Surrogate-model predictions

With ML-r2SCAN, we obtain for Sn(i) carrying total charge +2 in cuprite Cu2O a hopping barrier for long-range diffusion of 0.72 eV.

With ML-r2SCAN, we obtain for Ga interstitial [+3] in AlAs [F-43m] (zinc-blende) a hopping barrier for long-range diffusion of 1.13 eV.